Estimates, from a fitted model

For each compound: ML-estimated band-gap energy [eV]; ML-estimated ion-clamped dielectric constant
BaSb1.94Bi0.06S4, 1.86 7.4
cadmium mercury selenide (Cd₀.₆₄Hg₀.₃₆Se), 0.83 7.9
K₃Ga₇Se₁₀S₂, 2.64 5.1
Na₄CuSO₆, 2.59 2.47
zirconium hafnium sulfide (Zr₀.₄Hf₀.₆S₂), 1.79 7.2
Sr₆LiCo₃BH₂₂, 2.62 3.73
Rb₃CuNi₃Br₂Cl₉, 2.06 3.15
Na₁₂DyPb₂ClO₁₁, 2.73 3.19